Neural-network predictions (not first-principles results).

Crystal	Space group	System	Method	Remark	Result
Ge0.24Sb0.19Te0.19Se0.38 glass	-	-	ML-r2SCAN with HSE06's shift	a learned potential made the glass; this method failed a lab check	predicted Tauc gap 0.94 eV
MgAg9Ga2	P4/mmm, No. 123	Vac(Ga)^0, Ga-rich	ML-DFT-r2SCAN	-	formation energy 0.76 eV
ReSCl6	Cmcm, No. 63	-	ML-r2SCAN+rVV10	-	shear modulus 7.7 GPa
4H-SiC channel with an amorphous Y0.8Si0.2O0.97N0.42 dielectric	-	-	ML-r2SCAN with hybrid band edges	a learned potential made the glass; this method failed a lab check	electron barrier 0.32 eV
single-layer tin monosulfide contacted by zirconium carbide (100)	-	-	ML-r2SCAN+rVV10	-	unrelaxed work of separation 0.91 J/m²
(111) La2S3 surface	Ia-3, No. 206	from the bulk band edges	ML-DFT-HSE06	-	ionization energy 6.15 eV
Sr4Ca6AsPbF27	P-1, No. 2	-	ML-DFT-r2SCAN	-	electronic permittivity 2.38
interface of gallium arsenide with In0.625Ga0.375P on a (001) InAs substrate	-	-	ML-HSE06 + SOC	this method failed a lab check	electron barrier from the first layer into the second 0.28 eV
P63mc GaN(10-10) on Pm-3m Ca3BiN(100)	-	-	ML-r2SCAN+rVV10 with HSE06 band edges	-	valence offset (film less substrate) -2.70 eV
single-layer gallium(II) sulfide contacted by cobalt disilicide (110)	-	-	ML-r2SCAN+rVV10	-	unrelaxed work of separation 0.42 J/m²
Ca8H14MgN4O8	P21/c, No. 14	-	ML-DFT-HSE06	-	predicted band gap 5.35 eV
indium arsenide channel with an amorphous La0.7Al0.3O1.5 dielectric	-	-	ML-r2SCAN with hybrid band edges	a learned potential made the glass; this method failed a lab check	electron barrier 3.50 eV
CuAu(101) deposited on diamond-type carbon(110)	-	-	ML-r2SCAN+rVV10	this method failed a lab check	work of separation 2.62 J/m²
amorphous Al2Ca2O5 on Si	-	-	ML-r2SCAN with hybrid band edges	a learned potential made the glass; this method failed a lab check	electron barrier 1.67 eV
glassy W0.45Ni0.38B0.12P0.05	-	-	ML-DFT-r2SCAN	a learned potential made the glass	density 14.36 g/cm³
(10-10) Sc3CrAl3Si2 surface	P-62m, No. 189	-	ML-DFT-r2SCAN	-	surface energy 1.54 J/m²